ML phosphorene in contact with HfN(100); ML-r2SCAN+rVV10; unrelaxed work of separation: 1.82 J/m²